These calculated values have been blurred a little, so none is exact

We ran approximate HSE06 on the first-neighbour pair formed by In at a site normally held by Ga and Li at a site normally held by Ga in wurtzite GaN (P63mc) and found that its fixed-charge binding energy (q = -2) is -0.34 eV.
When the H interstitial in the first coordination shell of the Sn_Ge substitutional defect in germanium is calculated with approximate HSE06, the (+1/-1) level measured from the valence band maximum is 0.3 eV.
We ran approximate HSE06 on the Ga-on-Hf substitution directly beside the Sc-on-Hf substitution in HfZrO4 (Pc) (an ordered alloy) (remark: Ga_Hf–Sc_Hf(-4) can rearrange into a lower defect; some electrons of Ga_Hf–Sc_Hf(-4) may be the host's own; the host may rearrange around Ga_Hf–Sc_Hf(-4)) and found that its transition level above valence band (-2/-4) is 5.49 eV.
We ran approximate HSE06 on a single Zr vacancy as a nearest neighbour of the Nb_Zr substitutional defect in monoclinic ZrO2 (remark: the host may rearrange around Nb_Zr–v_Zr(0)) and found that its ε(0/-3) − E_V is 1.6 eV.